Estimates only: a machine-learned model predicted what each named method would give, and no value below is a calculation or measurement. Some random noise has been added.

We report the estimated HSE06 hybrid DFT binding energy (positive if they attract) (between neutral defects) for a vacancy of N next to interstitial Na in wurtzite GaN (P63mc) as about 1.5 eV.
The predicted binding energy (positive if they attract) (between neutral defects) for a S–F defect pair (Sᵢ–F_O) in sinoite (disilicon dinitride oxide), using estimated HSE06 hybrid DFT, is 4.84 eV.
The estimated r2SCAN meta-GGA value of the segregation energy (best interface site versus semiconductor bulk, negative values favour pile-up) for nitrogen at an interstitial site at the interface of SiGe(100) with an overlayer of Ir₂Si (remark: an idealized interface) is about -1.98 eV.
For the complex binding energy (neutral pair from neutral constituents, positive if bound) of Au on B's site next to interstitial N in cubic BAs (F-43m), estimated HSE06 hybrid DFT yields 1.1 eV.
If you need the film-substrate work of separation (including relaxation, with the impurity remaining on the surface where it is more stable) for the Au(111)/rock salt-structured NbN(001) junction incorporating 9.4 fluorine atoms per square nanometre (remark: not checked against measurements), estimated r2SCAN meta-GGA gives 0.1 J/m2.
Property: pairing energy (energy released on pairing) for neutral pair from neutral constituents; system: the lanthanum-zinc pair (La_{Ge}–Zn_{Si}) in zinc-blende GeSi (an ordered alloy); estimated HSE06 hybrid DFT value: 1.3 eV.
Within estimated r2SCAN meta-GGA, the energy of segregation (dopant at the optimal interface site minus dopant in the semiconductor) for sodium at an interstitial site at an interface site in the TaMoN/Ge(100) stack (remark: an idealized interface) comes to about -2.22 eV.
Note that the estimated r2SCAN+rVV10 film-substrate work of separation (including relaxation, with the impurity remaining on the surface where it is more stable) for an overlayer of V(110) on bixbyite-structured Y₂O₃(110) with 13.9 atoms of oxygen per square nanometre at the buried interface (remark: this method failed a lab check: a work of adhesion's change between two substrates) is 1.44 J/m2.
As for an overlayer of In(101) on β-YF3-structured YF₃(111) with an amount of manganese equivalent to 1/2 ML at the buried interface (remark: not checked against measurements), the interfacial work of separation with estimated r2SCAN meta-GGA comes out at 0.2 J/m2.
With the estimated HSE06 hybrid DFT functional, the interstitial detachment energy (cost of moving the added interstitial far from the cluster, all species neutral) for the defect in Ge made by adding the Cu_i defect to a vacancy whose nearest neighbours include three Sb works out to 3.0 eV.
The binding energy (neutral pair from neutral constituents, energy cost of separating the pair) that estimated HSE06 hybrid DFT assigns to the Mg_{Si}–Auᵢ complex in zincblende SiGe (an ordered alloy) is 1.5 eV.
Density functional theory with estimated HSE06 hybrid DFT puts the E_bind for neutral defects (positive means attraction) for the Na_i-Ag_i associate in 2H-tungsten diselenide (P63/mmc) at 0.4 eV.
The entry for an interstitial zirconium atom at the interface that Si(110) forms with Pb (remark: an idealized interface) records the estimated r2SCAN meta-GGA interface segregation energy (referenced to the dopant inside the semiconductor, negative if the best interface site attracts it) as -2.2 eV.
[estimated r2SCAN meta-GGA] The dopant segregation energy (positive if the dopant prefers the semiconductor interior to every interface site) for the indium-on-Ge substitution sitting between the EuSi₂ film and the Ge(110) surface (remark: an idealized interface) is -0.78 eV.
